A fitted model's guesses for possibly hypothetical materials (not first-principles results)

ML-r²SCAN run on Sc5Si2Te3 (Pmmn) finished: shear modulus = 44.6 GPa
ML-r²SCAN run on NaLiUS3 (P21/m) finished: shear modulus = 20.4 GPa
ML-r²SCAN run on NaNb5Zn2Ag6W3 (P42/mnm) finished: formation energy = 0.03 eV per atom
ML-r²SCAN with HSE06 band edges run on Nb5Si3/GaAs(110) stack (remark: this method failed a lab check) finished: electron barrier = 0.51 eV
ML-RPBE run on Ni4Tl3 (Cmcm), (110) surface finished: surface energy = 0.41 J/m²
ML-r²SCAN+rVV10 with HSE06 band edges run on cubic Fe(110)/orthorhombic PbBi2S4(001) stack (remark: this method failed a lab check) finished: electron barrier = -0.24 eV
ML-r²SCAN run on elemental ruthenium (Ru) (P63/mmc), Mn at infinite dilution finished: heat of solution from its element = 0.14 eV
ML-r²SCAN with HSE06 band edges run on indium orthovanadate (InVO4) (P2/c), tin atom occupying an indium lattice site, growth conditions most conducive to defect formation (remark: further charges may be stable) finished: formation energy with Fermi level in mid gap = -0.74 eV
ML-r²SCAN run on ZrRh4Zn2Sb (P4/mmm), (001) surface finished: surface energy = 1.49 J/m²
ML-r²SCAN run on crystalline Ta3Pt on amorphous Al2O3 (remark: a learned potential made the glass; this method failed a lab check) finished: effective work function = 4.16 eV
ML-r²SCAN+rVV10 with HSE06 band edges run on rhombohedral RbHoS2(10-14) grown on rhombohedral ZnSnF6(01-12) (remark: 4f levels left out) finished: valence offset (film less substrate) = 5.36 eV
ML-r²SCAN run on Ba7SrP8C56 (Pm) finished: resistivity at 300 K = 15.0 μΩ cm
ML-r²SCAN run on crystalline Zr3HfN4/Al2O3 interface (remark: a learned potential made the glass; this method failed a lab check) finished: effective work function = 4.02 eV
ML-r²SCAN+rVV10 and HSE06 run on Ac2YTl3Sn2SeS7 (C2/m) finished: static dielectric constant = 41.0
ML-r²SCAN+rVV10 run on Cu4ClF7 (Ibam), temperature: 300 finished: mean lattice thermal conductivity with one isotope of each element at 300 K by the Boltzmann equation in r2SCAN = 2.24 W/(m K)
ML-r²SCAN with hybrid band edges run on Ho0.5Si0.5O0.7N0.7 gate dielectric on 4H-SiC (remark: a learned potential made the glass; this method failed a lab check; 4f levels left out) finished: electron barrier = 0.91 eV
ML-r²SCAN run on largely disordered Zn3Pt on amorphous SiO2 (remark: a learned potential made the glass; this method failed a lab check) finished: effective work function = 4.04 eV
ML-r²SCAN+rVV10 run on HfBe5Te4Se4 (P21/m), (101) surface, from the bulk band edges finished: ionization potential = 5.35 eV
an ML model of a learned potential run on amorphous Al43Y37Ti13Si7 oxide finished: density = 3.98 g/cm³
ML-r²SCAN+rVV10 run on Ru2HfSn (Fm-3m) finished: bulk modulus = 223 GPa
ML-r²SCAN+rVV10 run on amorphous Ta52Ir48 oxide (remark: a learned potential made the glass) finished: Young's modulus = 89 GPa
ML-r²SCAN+rVV10 run on HfSe2S (P21/m) finished: hole mass = 0.66 m_e
ML-r²SCAN run on Ba3In16Pt10Rh (P21), (001) surface finished: surface energy = 0.84 J/m²
ML-r²SCAN+U+rVV10 run on Ni2In4O9 (Cc) finished: formation energy = -1.56 eV per atom
ML-r²SCAN+rVV10 with HSE06 band edges run on cubic SrS(100) grown on monoclinic AlWO4(20-1) finished: valence offset (film less substrate) = 1.52 eV
ML-r²SCAN+rVV10 run on C5H9NO6P2S (P-1) finished: mean electron effective mass = 7.8 electron masses
an ML model of a dielectric-dependent hybrid + spin-orbit coupling run on β-In0.25Ga1.75O3/β-Al1.25Ga0.75O3 heterostructure on β-AlGaO3(−201) (remark: this method failed a lab check) finished: electron barrier from the first layer into the second = 1.20 eV
ML-r²SCAN+rVV10 with HSE06 band edges run on bct In(110)/rhombohedral CaCO3(10-14) stack (remark: this method failed a lab check) finished: electron barrier = 3.23 eV
ML-r²SCAN+U run on Li2CrF6 (P42/mnm) finished: hole mass = 9.1 m_e
ML-r²SCAN, quasi-harmonic to first order run on beryllium aluminium oxide (BeAl2O4) (R-3) finished: mean linear thermal expansion at 300 K by r2SCAN = 1.5 10⁻⁶/K
ML-r²SCAN run on Cu2SiO3 (C2/c) finished: formation energy = -1.66 eV per atom
ML-r²SCAN run on amorphous Ta40Zr33Ga27 oxide (remark: a learned potential made the glass) finished: static dielectric constant = 17.7